TiN(001)/Ca-terminated orthorhombic perovskite-structured CaZrO₃(010) interface / ML-r²SCAN+rVV10 (remark: this method failed a lab check) / work of separation: 1.12 J/m²
Pd(001)/N-terminated TaN(112̄1) (ε-TaN type) interface / ML-r²SCAN+rVV10 (remark: this method failed a lab check) / work of separation: 3.25 J/m²